Estimated by a model fitted to DFT

{"compound": "theta-Al2O3", "system": "complex formed by substitutional La on the Al site and substitutional Lu on the Al site", "method": "surrogate hybrid DFT (HSE06)", "binding energy Eb for La_Al• + Lu_Al× → (La_Al-Lu_Al)• (positive if bound) [eV]": 0.2}
{"compound": "4H-SiC", "system": "complex formed by substitutional B on the C site and substitutional Mg on the Si site", "method": "ML-estimated hybrid DFT (HSE06)", "binding energy Eb for B_C× + Mg_Si× → (B_C-Mg_Si)× (positive if bound) [eV]": 1.4}
{"compound": "diamond-cubic Ge", "space_group": "Fd-3m", "system": "Te on Ge's site next to interstitial Na", "method": "estimated hybrid DFT (HSE06)", "binding energy Eb for neutral pair from neutral constituents (positive if bound) [eV]": 0.13}
{"compound": "GaP", "system": "complex formed by substitutional Be on the Ga site and a P monovacancy", "method": "ML-hybrid DFT (HSE06)", "binding energy Eb for Be_Ga′ + V_P× → (Be_Ga-V_P)′ (positive if bound) [eV]": 0.47}
{"compound": "ferroelectric orthorhombic HfO2", "system": "complex formed by substitutional Ba on the Hf site and substitutional Ta on the Hf site", "method": "surrogate hybrid DFT (HSE06)", "binding energy Eb for Ba_Hf′′ + Ta_Hf× → (Ba_Hf-Ta_Hf)′′ (positive if bound) [eV]": 0.27}
{"compound": "GaAs", "system": "complex formed by substitutional Ca on the Ga site and substitutional Si on the As site", "method": "ML-estimated hybrid DFT (HSE06)", "binding energy Eb for Ca_Ga′ + Si_As′ + h⁺ → (Ca_Ga-Si_As)′ (positive if bound) [eV]": -0.04}
{"compound": "GaN", "system": "complex formed by substitutional S on the N site and Na in an interstitial position", "method": "ML-hybrid DFT (HSE06)", "binding energy Eb for neutral pair from neutral constituents (positive if bound) [eV]": -0.42}
{"compound": "wurtzite AlN", "space_group": "P63mc", "system": "Na on Al's site next to Si on Al's site", "method": "estimated hybrid DFT (HSE06)", "binding energy Eb for Na_Al× + Si_Al• → (Na_Al-Si_Al)• (positive if bound) [eV]": 0.47}
{"compound": "zinc-blende InP", "space_group": "F-43m", "system": "F on P's site next to interstitial Cu", "method": "surrogate hybrid DFT (HSE06)", "binding energy Eb for neutral pair from neutral constituents (positive if bound) [eV]": 0.62}
{"compound": "HfZrO4", "space_group": "Pc", "system": "complex formed by substitutional In on the Zr site and a Hf monovacancy, atomically ordered alloy", "method": "ML-estimated hybrid DFT (HSE06)", "binding energy Eb for In_Zr′ + V_Hf× → (In_Zr-V_Hf)′ (positive if bound) [eV]": 0.45}
{"compound": "monoclinic ZrO2", "space_group": "P21/c", "system": "complex formed by substitutional As on the Zr site and substitutional Ge on the Zr site", "method": "ML-predicted hybrid DFT (HSE06)", "binding energy Eb for Fermi level at the host's own trapped hole's level (positive if bound) [eV]": 0.37}
{"compound": "ZnO", "system": "complex formed by substitutional Ag on the Zn site and substitutional B on the Zn site", "method": "surrogate hybrid DFT (HSE06)", "binding energy Eb for neutral pair from neutral constituents (positive if bound) [eV]": 2.18}
{"compound": "Si", "system": "complex formed by a substitutional Se atom and Cu in an interstitial position", "method": "estimated hybrid DFT (HSE06)", "binding energy Eb for neutral pair from neutral constituents (positive if bound) [eV]": 0.78}
{"compound": "InGaZnO4", "space_group": "P2/m", "system": "complex formed by substitutional Y on the Ga site and an In monovacancy, atomically ordered alloy", "method": "ML-predicted hybrid DFT (HSE06)", "binding energy Eb for Y_Ga• + V_In× → (Y_Ga-V_In)• (positive if bound) [eV]": 1.17}
{"compound": "α-quartz SiO2", "space_group": "P3221", "system": "Sc on Si's site next to interstitial C", "method": "surrogate hybrid DFT (HSE06)", "binding energy Eb for Sc_Si′ + C_i′ → (Sc_Si-C_i)′′ (positive if bound) [eV]": -0.08}
{"compound": "h-BN", "space_group": "P63/mmc", "system": "complex formed by K in an interstitial position and Ni in an interstitial position", "method": "estimated hybrid DFT (HSE06)", "binding energy Eb for K_i′ + Ni_i× → (K_i-Ni_i)′ (positive if bound) [eV]": 2.86}